Machine-learning estimates, not calculations

We ran ML-estimated r²SCAN+rVV10 on TiTc(111) (Pm-3m) deposited on Ho2O2Se(0001) (P-3m1) (remark: this method failed a lab check: work of separation) and found that its interface separation energy is 2 J/m2.
We ran ML-estimated r²SCAN+rVV10 on NaF(100) (Fm-3m) deposited on Ag2SO4(011) (Fddd) and found that its interface separation energy is 0.46 J/m2.
When Y2C(0001) (R-3m) deposited on Ni3P(110) (I-4) is calculated with ML-estimated r²SCAN+rVV10, the interface separation energy is 3.17 J/m2.
When Co2MnAl(100) (Fm-3m) deposited on NbC(100) (Fm-3m) is calculated with ML-estimated r²SCAN+rVV10, the interface separation energy is 3.25 J/m2.